- AlW2C [P6_3/mmc], Al interstitial migration, path: the easiest: ML-r2SCAN on a learned potential's paths migration energy barrier 0.3 eV
- Pb8InCs5 [R-3m], In interstitial migration, path: the easiest: ML-r2SCAN+rVV10 on a learned potential's paths migration energy barrier 0.4 eV
- Sr2Ba2OSe2F2 [P6_3mc], Ba interstitial migration, ion charge: 2, path: the easiest: ML-r2SCAN on a learned potential's paths migration energy barrier 0.6 eV
- YLaCsAsS2 [P-3m1], As interstitial migration, ion charge: 1, path: the easiest: ML-HSE06 on a learned potential's paths migration energy barrier 0.8 eV
- MgSiAs2 (magnesium silicon arsenide) [P222_1], Mg interstitial migration, ion charge: 2, path: the easiest: ML-r2SCAN on a learned potential's paths migration energy barrier 0.3 eV
- C7H9NO2 [P-1], C migration by the interstitial mechanism, charge: 2, path: the easiest: ML-HSE06 on a learned potential's paths migration energy barrier 0.8 eV
- GaPrLi2S4 [I-42m], Pr interstitial migration, ion charge: 2, path: the easiest: ML-HSE06 on a learned potential's paths migration energy barrier 1.3 eV
- Y3TaTe7 [C2221], Y migration by the vacancy mechanism, charge: 3, path: the easiest: ML-r2SCAN on a learned potential's paths migration energy barrier 1.3 eV
- TeCo7 [Fm-3m], migration of the Co vacancy, path: the easiest: ML-r2SCAN on a learned potential's paths migration energy barrier 0.9 eV
- Mo (molybdenum) [Im-3m], Mo interstitial migration, path: the easiest: ML-r2SCAN on a learned potential's paths migration energy barrier 0.1 eV
- Li6Cu3Ge2PSe12 [P3m1], Cu migration by the interstitial mechanism, path: the easiest: ML-r2SCAN on a learned potential's paths migration energy barrier 0.3 eV
- InMgCsF6 [Imma], F interstitial migration, ion charge: -1, path: the easiest: ML-r2SCAN on a learned potential's paths migration energy barrier 0.3 eV
- RbTeO2(NO3)3 [C2/c], Rb migration by the vacancy mechanism, charge: 1, path: the easiest: ML-HSE06 on a learned potential's paths migration energy barrier 0.9 eV
- Mo7Re2Ti7C16 [Cmmm], migration of the C vacancy, path: the easiest: ML-r2SCAN on a learned potential's paths migration energy barrier 2.7 eV
- Nb4Hf9Te [P6_3/mmc], Te interstitial migration, path: the easiest: ML-r2SCAN on a learned potential's paths migration energy barrier 1.6 eV
- MgWO4 (magnesium tungstate) [I4_1/a], Mg interstitial migration, ion charge: 2, path: the easiest: ML-HSE06 on a learned potential's paths migration energy barrier 0.8 eV
- MoIn2Cd3Ca2O11 [R3m], migration of the Ca vacancy, ion charge: 2, path: the easiest: ML-r2SCAN on a learned potential's paths migration energy barrier 1.5 eV
- HgGa2S4 [I-42m], S migration by the interstitial mechanism, path: the easiest: ML-HSE06 on a learned potential's paths migration energy barrier 0.6 eV
- WCuO3 [R-3], migration of the Cu vacancy, ion charge: 1, path: the easiest: ML-HSE06 on a learned potential's paths migration energy barrier 0.5 eV
- Ge3Ru [P-4m2], migration of the Ge vacancy, path: the easiest: ML-HSE06 on a learned potential's paths migration energy barrier 0.4 eV
- NiVSb [Pnma], Ni interstitial migration, path: the easiest: ML-r2SCAN on a learned potential's paths migration energy barrier 0.7 eV
- Bi2SrO4 [Imma], migration of the Sr vacancy, ion charge: 2, path: the easiest: ML-HSE06 on a learned potential's paths migration energy barrier 1.2 eV
- SnGaIn6 [P-1], Ga interstitial migration, path: the easiest: ML-r2SCAN on a learned potential's paths migration energy barrier 0.2 eV
- AlMg3Sb3 [Pnma], migration of the Mg vacancy, ion charge: 2, path: the easiest: ML-r2SCAN on a learned potential's paths migration energy barrier 0.7 eV
- body-centered cubic palladium, migration of the Pd vacancy, path: the easiest: ML-r2SCAN on a learned potential's paths migration energy barrier 0.9 eV
- BaSe (barium selenide) [F-43m], migration of the Ba vacancy, ion charge: 2, path: the easiest: ML-r2SCAN on a learned potential's paths migration energy barrier 0.7 eV
- Y2TaSe6 [C2/m], Se migration by the vacancy mechanism, path: the easiest: ML-r2SCAN+rVV10 on a learned potential's paths migration energy barrier 0.9 eV
- TaHfN [P4/nmm], migration of the N vacancy, path: the easiest: ML-r2SCAN on a learned potential's paths migration energy barrier 2.5 eV
- CaO (calcium oxide) [Fm-3m], migration of the O vacancy, ion charge: -2, path: the easiest: ML-HSE06 on a learned potential's paths migration energy barrier 2.0 eV
- PdNiGe [P4/nmm], migration of the Ni vacancy, path: the easiest: ML-r2SCAN on a learned potential's paths migration energy barrier 1.5 eV
- PbCl2 (lead chloride) [Pnma], migration of the Pb vacancy, ion charge: 2, path: the easiest: ML-HSE06 on a learned potential's paths migration energy barrier 1.3 eV
- ZnGeTe2 [Pm], Zn migration by the vacancy mechanism, charge: 2, path: the easiest: ML-r2SCAN+rVV10 on a learned potential's paths migration energy barrier 1.1 eV